# Properties predicted by machine learning for materials that may not exist (not first-principles results)

crystal	space group	system	theory	remark	result
LuO6RbSrTe	F-43m	-	ML-DFT-r2SCAN	-	estimated Eg 3.72 eV
Au	Fm-3m	dilute Y solute	ML-DFT-r2SCAN	-	solution energy referenced to the solute's elemental chemical potential -2.72 eV
Li5BrO6	C2/m	-	ML-G0W0 with spin-orbit coupling	-	estimated Eg 4.48 eV
CdNi3O4 (cadmium nickel oxide)	Pm-3m	(100) facet	ML-DFT-r2SCAN	-	E_surf 0.82 J m⁻²
Ba2Pd3Se6Te11	P-3	T/K = 300	ML-r2SCAN+rVV10	-	isotopically pure lattice thermal conductivity 0.51 W/(m·K)
Fe(110)/1L-WSSe (Se side down) junction	-	-	ML-r2SCAN+rVV10	-	work of adhesion W_adh for rigid separation 1.19 J m⁻²
HfCoB2	Cmmm	-	ML-DFT-r2SCAN	-	estimated Eg 0.00 eV
Zn2Pt3 intermetallic	I4/mmm	-	ML-DFT-r2SCAN	-	shear modulus 71 GPa
Nd(MoO4)2·4H2O	Fddd	-	ML-r2SCAN+rVV10	-	bulk modulus B0 49.5 GPa
Ag3AlIn4Se6Te5	Pna21	-	ML-r2SCAN+rVV10	-	hole effective mass mh* 1.28 m_0
InGaSb (25% In)/InP, (001) orientation, at the in-plane lattice constant of InP	-	-	ML-HSE06 + SOC	this method failed a lab check	conduction-band edge of InP above that of In0.25Ga0.75Sb -0.37 eV
HKSe3	P-1	-	ML-r2SCAN and r2SCAN+rVV10	-	clamped-ion dielectric permittivity ε(∞) 5.40